At the ML-r²SCAN level, MnCu3Te2S2 [Cmm2] shows a D_calc of 5.20 g/cm³.